Task: estimate the ML-r2SCAN+rVV10 result for Pt(111) on N-ended TaN(0001) (tungsten carbide structure) (remark: this method failed a lab check).
Answer: work of separation 2.61 J m⁻²

Q: What does ML-DFT-r2SCAN give for the (001) surface of Sr5Si2P (I4/mcm)?
A: The surface energy per unit area is 0.66 J m⁻².

Q: What does ML-GW (G₀W₀@r2SCAN) give for SrB2Se4 (R-3)?
A: The predicted band gap Eg is 4.10 eV.

Q: What does ML-HSE06+SOC give for GaAs0.375P0.625/Al0.4375Ga0.5625As on GaAs0.5Sb0.5(001) (remark: this method failed a lab check)?
A: The band offset CBM(Al0.4375Ga0.5625As) − CBM(GaAs0.375P0.625) is 0.21 eV.

Task: estimate the ML-DFT-r2SCAN result for amorphous Co57B23Zr20 (remark: a learned potential made the glass; the modulus is about 15% above a fully relaxed glass's).
Answer: Young modulus 163 GPa

Task: estimate the ML-DFT-r2SCAN result for the Ga3Ba–a-ZrO2 interface (remark: a learned potential made the glass).
Answer: rigid work of separation 1.65 J m⁻²

Q: What does ML-r2SCAN with HSE06 band edges give for N on O's site in Co2CuO4 (P4322) (in the growth that favours it most) (remark: further charges may be stable)?
A: The formation energy for EF in the middle of the band gap is 3.05 eV.

Q: What does ML-r2SCAN with HSE06 band edges give for a VZn3/AlGaAs2(001) Schottky junction (remark: this method failed a lab check)?
A: The n-type SBH is 0.99 eV.

Q: What does ML-r2SCAN+rVV10 give for ML α-In2Se3 (octahedral In down)/Bi(0001)?
A: The unrelaxed W_sep is 0.35 J m⁻².

Q: What does ML-DFT-r2SCAN give for O4 Se1 W1 (P2_1)?
A: The shear elastic modulus is 31.9 GPa.

Task: estimate the ML-r2SCAN+rVV10 result for Br3 H3 N1 Sc1 (P-1).
Answer: effective mass of holes 2.45 mₑ

Q: What does ML-r2SCAN with hybrid band edges give for an a-Ta0.7Y0.3O2.2 gate dielectric on 4H-SiC (remark: a learned potential made the glass; this method failed a lab check)?
A: The electron barrier height is 0.31 eV.